Within ML-DFT-r2SCAN, CIrPt$_{2}$RhSi$_{2}$ (P4/mmm, no. 123) is found to have an imaginary part of the dielectric constant due to interband transitions at 1 eV of 19.3.
Ir$_{4}$O$_{12}$PtSe$_{3}$ (P2/c, no. 13) was studied in ML-DFT-r2SCAN, where its total infrared intensity equals 10248 km/mol.
O$_{3}$PbS$_{8}$Zn$_{10}$ (I$\bar{4}$, no. 82) was studied in ML-r2SCAN+rVV10, where its lattice vibrational free energy at 200 K equals 20.3 meV per atom.
AgCoF$_{6}$In (P$\bar{3}$1c, no. 163) was studied in ML-r2SCAN+U, where its modulus of elasticity equals 38.8 GPa.
Within ML-DFT-r2SCAN, Fe$_{4}$Hf$_{7}$Ir (P$\bar{1}$, no. 2) is found to have a current spin polarisation P of 11 %.
the Ge$_{1-x}$Sn$_{x}$ (x = 0.09375)/MgS heterojunction, strained to Ge (110) was studied in ML-HSE06 with spin–orbit coupling, where its estimated bandgap of the first layer equals 0.408 eV.
O$_{18}$Rh$_{4}$Sn$_{3}$Zr$_{3}$ (P$\bar{1}$, no. 2) was studied in ML-DFT-r2SCAN, where its mean LO phonon frequency ω$_{LO}$ equals 59.7 meV.
YMg2ScO6 (R3) was studied in ML-DFT-r2SCAN, where its largest longitudinal piezoelectric charge coefficient equals 5.2 pC/N.
Ba$_{4}$O$_{12}$Si$_{3}$Zr (P2$_{1}$, no. 4) was studied in ML-r2SCAN shifted to the HSE06 gap, where its threshold energy for direct absorption of 10 per micrometer equals 6.92 eV.
Within ML-DFT-r2SCAN, GaCu12Ni2Ge (P-1) is found to have an imaginary part of the dielectric constant due to interband transitions at 1 eV of 33.7.
Within ML-r2SCAN with HSE06 band edges, a C-on-N substitution (C$_\text{N}$) in N$_{12}$OP$_{6}$Zn$_{4}$ (I$\bar{4}$3m, no. 217) (remark: further charges may be stable) is found to have an E$_{c}$ − ε(0/1-) of 2.37 eV.
Within ML-r2SCAN with HSE06 band edges, a Tl-on-Pb substitution (Tl$_\text{Pb}$) in PZT 50/50 (R3m, no. 160) (at the defect's most favorable μ limit) (remark: further charges may be stable) is found to have a defect formation energy at the valence band maximum (q = +1) of 0.11 eV.